Q: What does ML-r2SCAN+rVV10 with HSE06 band edges give for Bi(0001) on top of LaAlO<sub>3</sub>(11−20) (rhombohedral perovskite type)?
A: The n-SBH is 1.85 eV.

Task: estimate the ML-r2SCAN+rVV10 with HSE06 band edges result for Ir(001) on top of ZnTiO<sub>3</sub>(10−14) (ilmenite type).
Answer: n-SBH 1.84 eV

Task: estimate the ML-r2SCAN+rVV10 with HSE06 band edges result for Pd(001) on top of AlN(11−20) (wurtzite type).
Answer: n-SBH 3.46 eV

Task: estimate the ML-r2SCAN+rVV10 with HSE06 band edges result for Sc(0001) on top of NaTaO<sub>3</sub>(120) (orthorhombic perovskite type).
Answer: n-SBH -0.12 eV

Task: estimate the ML-r2SCAN+rVV10 with HSE06 band edges result for Ir(111) on top of LaInO<sub>3</sub>(010) (orthorhombic perovskite type).
Answer: n-SBH 2.16 eV

Task: estimate the ML-r2SCAN+rVV10 with HSE06 band edges result for Pt(001) on top of MgCO<sub>3</sub>(10−14) (calcite type).
Answer: n-SBH 3.58 eV

Task: estimate the ML-r2SCAN+rVV10 with HSE06 band edges result for Sn(100) on top of ZnO(10−10) (wurtzite type).
Answer: n-SBH -0.17 eV

Task: estimate the ML-r2SCAN+rVV10 with HSE06 band edges result for Ti(0001) on top of YOF(0001) (rhombohedral oxyfluoride type).
Answer: n-SBH 1.89 eV

Q: What does ML-r2SCAN+rVV10 with HSE06 band edges give for Tl(0001) on top of Sr-terminated SrHfO<sub>3</sub>(101) (orthorhombic perovskite type)?
A: The n-SBH is 2.74 eV.

Q: What does ML-r2SCAN+rVV10 with HSE06 band edges give for Be(0001) on top of Sc<sub>2</sub>O<sub>3</sub>(110) (bixbyite type)?
A: The n-SBH is 2.02 eV.

Q: What does ML-r2SCAN+rVV10 with HSE06 band edges give for Rh(001) on top of LaScO<sub>3</sub>(100) (orthorhombic perovskite type)?
A: The n-SBH is 2.67 eV.

Task: estimate the ML-r2SCAN+rVV10 with HSE06 band edges result for Mo(110) on La2SiO5(100) (X1 oxyorthosilicate structure).
Answer: n-SBH 2.12 eV

Q: What does ML-r2SCAN+rVV10 with HSE06 band edges give for Pb(001) on top of AlF<sub>3</sub>(11−20) (rhombohedral trifluoride type)?
A: The n-SBH is 1.16 eV.

Task: estimate the ML-r2SCAN+rVV10 with HSE06 band edges result for La(111) on top of Zr-terminated CaZrO<sub>3</sub>(010) (orthorhombic perovskite type).
Answer: n-SBH 1.01 eV

Task: estimate the ML-r2SCAN+rVV10 with HSE06 band edges result for Al<sub>3</sub>Sc(111) on top of Zr-terminated SrZrO<sub>3</sub>(101) (orthorhombic perovskite type).
Answer: n-SBH 1.44 eV

Task: estimate the ML-r2SCAN+rVV10 with HSE06 band edges result for Pd(111) on Li3PO4(110) (lithiophosphate structure).
Answer: n-SBH 5.18 eV

Q: What does ML-r2SCAN+rVV10 with HSE06 band edges give for Cu3Au(111) on HfO2(110) (polar orthorhombic hafnia structure)?
A: The n-SBH is 2.91 eV.

Task: estimate the ML-r2SCAN+rVV10 with HSE06 band edges result for Al3Sc(111) on ScN(001) (rock salt structure).
Answer: n-SBH -0.37 eV

Q: What does ML-r2SCAN+rVV10 with HSE06 band edges give for Ir(001) on top of BaWO<sub>4</sub>(101) (scheelite type)?
A: The n-SBH is 2.81 eV.

Q: What does ML-r2SCAN+rVV10 with HSE06 band edges give for Sc(0001) on top of AlF<sub>3</sub>(01−12) (rhombohedral trifluoride type)?
A: The n-SBH is 2.61 eV.

Q: What does ML-r2SCAN+rVV10 with HSE06 band edges give for TiAl(101) on top of SiO<sub>2</sub>(101) (α-cristobalite structure)?
A: The n-SBH is 3.28 eV.

Q: What does ML-r2SCAN+rVV10 with HSE06 band edges give for TiN(001) on top of ScN(001) (rock salt type)?
A: The n-SBH is -0.39 eV.

Q: What does ML-r2SCAN+rVV10 with HSE06 band edges give for Os(0001) on top of SrF<sub>2</sub>(110) (fluorite type)?
A: The n-SBH is 4.16 eV.

Task: estimate the ML-r2SCAN+rVV10 with HSE06 band edges result for Re(0001) on top of BN(0001) (layered boron nitride structure).
Answer: n-SBH 2.82 eV

Q: What does ML-r2SCAN+rVV10 with HSE06 band edges give for Ni(001) on TeO2(101) (paratellurite structure)?
A: The n-SBH is 1.82 eV.

Task: estimate the ML-r2SCAN+rVV10 with HSE06 band edges result for CuAu(101) on NaF(110) (rock salt structure).
Answer: n-SBH 3.90 eV

Q: What does ML-r2SCAN+rVV10 with HSE06 band edges give for Sr(111) on YF3(111) (β-YF3 structure)?
A: The n-SBH is 2.30 eV.

Task: estimate the ML-r2SCAN+rVV10 with HSE06 band edges result for CuZn(110) on Li3PO4(110) (lithiophosphate structure).
Answer: n-SBH 4.79 eV

Q: What does ML-r2SCAN+rVV10 with HSE06 band edges give for Sb(0001) on top of BN(0001) (layered boron nitride structure)?
A: The n-SBH is 3.21 eV.

Q: What does ML-r2SCAN+rVV10 with HSE06 band edges give for Ta(110) on top of PbO(001) (litharge type)?
A: The n-SBH is 0.52 eV.

Q: What does ML-r2SCAN+rVV10 with HSE06 band edges give for Rh(001) on top of LaAlO<sub>3</sub>(11−20) (rhombohedral perovskite type)?
A: The n-SBH is 2.04 eV.

Q: What does ML-r2SCAN+rVV10 with HSE06 band edges give for Co(0001) on top of BeAl<sub>2</sub>O<sub>4</sub>(101) (olivine type)?
A: The n-SBH is 4.60 eV.